{"compound": "CaRu2O6", "space_group": "P42/mnm", "method": "ML-r²SCAN", "⟨ωph⟩ [1/cm]": 367}
{"compound": "triclinic ordered Ba₁.₅Ca₀.₅Cd₀.₅Hg₀.₅Bi₂", "space_group": "P1̄, #2", "method": "ML-r2SCAN+rVV10", "⟨ωph⟩ [1/cm]": 79}
{"compound": "MgZnTe2", "space_group": "Pm", "method": "ML-r2SCAN+rVV10", "⟨ωph⟩ [1/cm]": 141}
{"compound": "Sr2BiSbO6", "space_group": "P222", "method": "ML-r²SCAN", "⟨ωph⟩ [1/cm]": 285}
{"compound": "C10H12O14Y2", "space_group": "P-1", "method": "ML-r2SCAN+rVV10", "⟨ωph⟩ [1/cm]": 967}
{"compound": "rhombohedral GeNa₂O₄Sr", "space_group": "R3̄, #148", "method": "ML-r²SCAN", "⟨ωph⟩ [1/cm]": 308}
{"compound": "monoclinic CrLaO₆Pd₂", "space_group": "P2/m, #10", "method": "ML-r²SCAN", "⟨ωph⟩ [1/cm]": 355}
{"compound": "trigonal Ag₃RbSe₂", "space_group": "P3̄m1, #164", "method": "ML-r2SCAN+rVV10", "⟨ωph⟩ [1/cm]": 98}